Cu3Ir gate electrode on a-HfO2
functional: ML-DFT-r2SCAN
remark: a learned potential made the glass; this method failed a lab check
effective work function: 4.16 eV

Ca3La gate electrode on a-HfO2
functional: ML-DFT-r2SCAN
remark: a learned potential made the glass; this method failed a lab check
effective work function: 3.23 eV

HfAu3 gate electrode on a-HfO2
functional: ML-DFT-r2SCAN
remark: a learned potential made the glass; this method failed a lab check
effective work function: 3.92 eV

Mo3Y on amorphous ZrO2 with 2 O/nm² between them
functional: ML-DFT-r2SCAN
remark: a learned potential made the glass; this method failed a lab check
effective work function: 3.60 eV

largely disordered NiZr gate electrode on a-HfO2
functional: ML-DFT-r2SCAN
remark: a learned potential made the glass; this method failed a lab check
effective work function: 3.61 eV

InSi3 gate electrode on a-SiO2
functional: ML-DFT-r2SCAN
remark: a learned potential made the glass; this method failed a lab check
effective work function: 4.09 eV

crystalline Nb3ScN4 gate electrode on a-ZrO2, with 7 O/nm² at the interface
functional: ML-DFT-r2SCAN
remark: a learned potential made the glass; this method failed a lab check
effective work function: 4.76 eV

largely disordered HfPt gate electrode on a-ZrO2, with 4.5 O/nm² at the interface
functional: ML-DFT-r2SCAN
remark: a learned potential made the glass; this method failed a lab check
effective work function: 3.66 eV

Ta3Mn gate electrode on a-SiO2
functional: ML-DFT-r2SCAN
remark: a learned potential made the glass; this method failed a lab check
effective work function: 4.05 eV

crystalline Ca3Os gate electrode on a-Al2O3, with 2 O/nm² at the interface
functional: ML-DFT-r2SCAN
remark: a learned potential made the glass; this method failed a lab check
effective work function: 3.14 eV

AuZr gate electrode on a-SiO2
functional: ML-DFT-r2SCAN
remark: a learned potential made the glass; this method failed a lab check
effective work function: 3.94 eV

crystalline CuRu gate electrode on a-HfO2, with 4.5 O/nm² at the interface
functional: ML-DFT-r2SCAN
remark: a learned potential made the glass; this method failed a lab check
effective work function: 5.24 eV

Sn3Ru gate electrode on a-Al2O3
functional: ML-DFT-r2SCAN
remark: a learned potential made the glass; this method failed a lab check
effective work function: 4.27 eV

NbOs gate electrode on a-ZrO2
functional: ML-DFT-r2SCAN
remark: a learned potential made the glass; this method failed a lab check
effective work function: 4.04 eV

BaPt gate electrode on a-HfO2
functional: ML-DFT-r2SCAN
remark: a learned potential made the glass; this method failed a lab check
effective work function: 3.37 eV

Ti3Tl on amorphous Al2O3 with 2 O/nm² between them
functional: ML-DFT-r2SCAN
remark: a learned potential made the glass; this method failed a lab check
effective work function: 3.85 eV

Ti3La gate electrode on a-HfO2, with 7 O/nm² at the interface
functional: ML-DFT-r2SCAN
remark: a learned potential made the glass; this method failed a lab check
effective work function: 3.32 eV

Zn3V gate electrode on a-ZrO2, with 2 O/nm² at the interface
functional: ML-DFT-r2SCAN
remark: a learned potential made the glass; this method failed a lab check
effective work function: 4.14 eV

crystalline Ru3Zr gate electrode on a-Al2O3
functional: ML-DFT-r2SCAN
remark: a learned potential made the glass; this method failed a lab check
effective work function: 4.26 eV

Pt3Be on amorphous HfSiO4 with 7 O/nm² between them
functional: ML-DFT-r2SCAN
remark: a learned potential made the glass; this method failed a lab check
effective work function: 6.13 eV

Ga3Mn gate electrode on a-HfSiO4
functional: ML-DFT-r2SCAN
remark: a learned potential made the glass; this method failed a lab check
effective work function: 4.20 eV

Ir3Mg gate electrode on a-SiO2
functional: ML-DFT-r2SCAN
remark: a learned potential made the glass; this method failed a lab check
effective work function: 3.71 eV

NiOs gate electrode on a-HfO2
functional: ML-DFT-r2SCAN
remark: a learned potential made the glass; this method failed a lab check
effective work function: 4.37 eV

InIr gate electrode on a-ZrO2
functional: ML-DFT-r2SCAN
remark: a learned potential made the glass; this method failed a lab check
effective work function: 4.08 eV

Zr3Hf gate electrode on a-SiO2
functional: ML-DFT-r2SCAN
remark: a learned potential made the glass; this method failed a lab check
effective work function: 3.68 eV

largely disordered LuPd gate electrode on a-Al2O3, with 4.5 O/nm² at the interface
functional: ML-DFT-r2SCAN
remark: a learned potential made the glass; this method failed a lab check
effective work function: 3.59 eV

Os3Al gate electrode on a-HfO2, with 2 O/nm² at the interface
functional: ML-DFT-r2SCAN
remark: a learned potential made the glass; this method failed a lab check
effective work function: 4.36 eV

OsRu gate electrode on a-HfO2
functional: ML-DFT-r2SCAN
remark: a learned potential made the glass; this method failed a lab check
effective work function: 4.41 eV

CdNi gate electrode on a-ZrO2
functional: ML-DFT-r2SCAN
remark: a learned potential made the glass; this method failed a lab check
effective work function: 3.89 eV

crystalline Ag3Cu gate electrode on a-HfO2
functional: ML-DFT-r2SCAN
remark: a learned potential made the glass; this method failed a lab check
effective work function: 4.27 eV

Ca3Ir on amorphous ZrO2
functional: ML-DFT-r2SCAN
remark: a learned potential made the glass; this method failed a lab check
effective work function: 3.56 eV

crystalline RuZn gate electrode on a-Al2O3
functional: ML-DFT-r2SCAN
remark: a learned potential made the glass; this method failed a lab check
effective work function: 4.60 eV